Learned estimates of DFT results (not calculations):

Formula & Space group & Case & Functional & Result \\
\hline
MgCa3O4 & Cm & (010) surface & ML-r2SCAN & adsorption energy of F by r2SCAN -0.3 eV \\
CdInSbTe & R3m & (11-20) surface & an ML model of the study of adsorption in HSE06+D4 (starting from r2SCAN's structures) & adsorption energy of CO by HSE06+D4 -0.3 eV \\
intermetallic TiRh$_2$Zn (001) surface & P4/mmm, tetragonal & - & ML-RPBE & adsorption energy of H by RPBE -0.3 eV \\
Mg8Cu21As20Pd3 & Fmmm & (031) surface & ML-RPBE & adsorption energy of S by RPBE -0.6 eV \\
yttrium manganese nickel phosphide (Y$_2$MnNi$_3$P$_4$) & P$\bar{4}$m2, tetragonal & (001) face & ML-RPBE & adsorption energy of N by RPBE -0.4 eV \\
intermetallic LiCu$_5$Cd$_4$ (02$\bar{1}$) surface & P$\bar{1}$, triclinic & - & ML-RPBE & adsorption energy of H by RPBE -0.1 eV \\
Si$_{11}$Ir$_9$Pd$_6$W$_6$ (0001) surface & R$\bar{3}$m, rhombohedral & - & ML-RPBE & adsorption energy of H by RPBE -0.2 eV \\
HgLi$_2$GeSe$_4$ (110) surface & I$\bar{4}$, tetragonal & - & ML-RPBE & adsorption energy of CO by RPBE -0.2 eV \\
Ca$_2$O$_2$Br$_2$ (100) surface & C2/m, monoclinic & - & an ML model of the study of adsorption in HSE06 (starting from r2SCAN's structures) & adsorption energy of NH3 by HSE06 -0.7 eV \\
V6AuGa & R-3m & (0001) surface & ML-RPBE & adsorption energy of O by RPBE -2.3 eV \\
calcium beryllium phosphide (Ca$_2$BeP$_2$) & Ibam, orthorhombic & (010) face & ML-r2SCAN & adsorption energy of H by r2SCAN 0.8 eV \\
niobium aluminum nitride (Nb$_2$AlN) & P6$_3$/mmc, hexagonal & (0001) face & ML-r2SCAN & adsorption energy of O by r2SCAN -2.8 eV \\
intermetallic SrMgPd$_5$ (110) surface & I$\bar{4}$m2, tetragonal & - & ML-r2SCAN & adsorption energy of O by r2SCAN 0.2 eV \\
Au3ZrCu8 & P3m1 & (0001) surface & ML-r2SCAN & adsorption energy of OH by r2SCAN -0.3 eV \\
intermetallic La$_9$Ti$_5$Co$_3$Pb$_3$ (113) surface & P$\bar{4}$m2, tetragonal & - & ML-r2SCAN & adsorption energy of H by r2SCAN -1.1 eV \\
intermetallic La$_2$Pt$_2$Sn (110) surface & P4/mbm, tetragonal & - & an ML model of the study of adsorption in HSE06+D4 (starting from r2SCAN's structures) & adsorption energy of OH by HSE06+D4 -1.5 eV \\
Ba6Mg20In3 & R-3m & (01-18) surface & ML-r2SCAN & adsorption energy of CO by r2SCAN -1.2 eV \\
MoTa$_2$InSi$_6$C$_{12}$ (0001) surface & P$\bar{6}$2m, hexagonal & - & an ML model of the study of adsorption in HSE06+D4 (starting from r2SCAN+rVV10's structures) & adsorption energy of H by HSE06+D4 -0.6 eV \\
intermetallic IrPd$_2$Bi$_4$ (132) surface & C2/m, monoclinic & - & ML-RPBE & adsorption energy of CH3 by RPBE 1.2 eV \\
BaIr & R-3m & (0001) surface & ML-r2SCAN & adsorption energy of CO by r2SCAN -0.7 eV \\
ordered Cd$_{0.25}$Zn$_{0.75}$Te (010) surface & Pmn2$_1$, orthorhombic & - & ML-RPBE & adsorption energy of CO by RPBE -0.2 eV \\
vanadium(IV) sulfate (001) surface & P1, triclinic & - & ML-RPBE & adsorption energy of H by RPBE -0.8 eV \\
nickel telluride (Ni$_3$Te) & Cmcm, orthorhombic & (010) face & ML-RPBE & adsorption energy of H by RPBE -0.2 eV \\
titanium palladium antimonide (TiPd$_{14}$Sb) & P4/mmm, tetragonal & (102) face & ML-RPBE & adsorption energy of O by RPBE 0.0 eV \\
Li5CuRa3Si3O12 & Pc & (010) surface & ML-r2SCAN & adsorption energy of N by r2SCAN 1.8 eV \\
platinum scandium telluride (PtScTe) & Pca2$_1$, orthorhombic & (010) face & ML-RPBE & adsorption energy of OOH by RPBE 3.6 eV \\
TiTa2Nb2 & C2/m & (131) surface & ML-RPBE & adsorption energy of O by RPBE -2.6 eV \\
intermetallic NiTc$_3$ (111) surface & Pm$\bar{3}$m, cubic & - & ML-RPBE & adsorption energy of O by RPBE -0.7 eV \\
intermetallic Cr$_3$Ag$_4$ (111) surface & P2/m, monoclinic & - & ML-RPBE & adsorption energy of H by RPBE -0.2 eV \\
brownmillerite-type Co$_2$Ca$_2$O$_5$ (100) surface & Pnma, orthorhombic & - & an ML model of the study of adsorption in HSE06+D4 (starting from r2SCAN's structures) & adsorption energy of F by HSE06+D4 -0.1 eV \\
intermetallic PtFe (110) surface & Pm$\bar{3}$m, cubic & - & ML-RPBE & adsorption energy of O by RPBE 0.2 eV \\
intermetallic BaSn$_2$Au$_4$ (110) surface & I4/mmm, tetragonal & - & ML-r2SCAN & adsorption energy of OOH by r2SCAN 2.9 eV \\